amorphous Ga40Si24Se12S24 (at.%) was studied in ML-r2SCAN with HSE06's shift (remark: a learned potential made the glass; this method failed a lab check), where its estimated optical band gap (Tauc) equals 1.37 eV. Within ML-HSE06 hybrid DFT, the (101) surface of Mn2ZrS4 (P4122) (from the bulk band edges) is found to have an ionization potential of 5.56 eV. Ag2O (Pn-3m) was studied in ML-r2SCAN meta-GGA, where its isotropic average of the lattice thermal conductivity tensor at 300 K without isotopic disorder (phonon Boltzmann equation, r2SCAN meta-GGA) equals 2.14 W/(m K). Within ML-HSE06 hybrid DFT, Y5ScP6 (C2/m, #12) is found to have an estimated energy band gap of 0.00 eV. Within ML-r2SCAN meta-GGA, Ti5Co3 (P-1, #2) is found to have an estimated energy band gap of 0.00 eV. Within ML-r2SCAN+rVV10, K3Rb4Na2Cu6BP6 (C2, #5) is found to have an effective mass of a hole (m*h) of 1.98 m_e. fcc Cu(111)/orthorhombic SrCaGe(001) was studied in ML-r2SCAN+rVV10 with HSE06 band edges (remark: this method failed a lab check), where its n-SBH equals 0.54 eV. Within ML-r2SCAN meta-GGA, the (001) face of BaAl2O3(TeO3) (P-1, #2) is found to have a specific surface energy of 0.50 J m⁻². the cubic La2Hf2O7(110)/hexagonal MoSe2(0001) interface, lattice match 2 was studied in ML-r2SCAN+rVV10 with HSE06 band edges, where its VBO (La2Hf2O7 − MoSe2) equals -1.31 eV. Within ML-HSE06 hybrid DFT, Tl2WF5 (Pnma, #62) is found to have an estimated energy band gap of 2.31 eV. Within ML-r2SCAN with HSE06's shift, amorphous SnO2–In2O3–SiO2–Ga2O3 (60.7 mol% SnO2, 10.7 mol% In2O3, 20.2 mol% SiO2, 8.3 mol% Ga2O3) (remark: a learned potential made the glass; this method failed a lab check) is found to have an estimated optical band gap (Tauc) of 2.71 eV. Si replacing P in CdIn4P4S (R3m, #160) was studied in ML-DD-RSH-CAM (remark: further charges may be stable), where its (0/-1) CTL above the VBM equals 0.17 eV. a Rh(100) contact to SnO monolayer was studied in ML-r2SCAN+rVV10 with HSE06 band edges (remark: this method failed a lab check), where its n-SBH equals 2.08 eV. Within ML-r2SCAN meta-GGA, the HfSi2/6H-SiC(0001) contact is found to have a specific interface energy γi of 1.74 J m⁻². Within ML-HSE06 hybrid DFT, Er2GeTe5 (C2/c, #15) is found to have a static dielectric constant κ of 18.5. Within ML-r2SCAN meta-GGA, Rb4Gd4PdPt3O12 (Fdd2, #43) is found to have a me* of 5.6 m_e.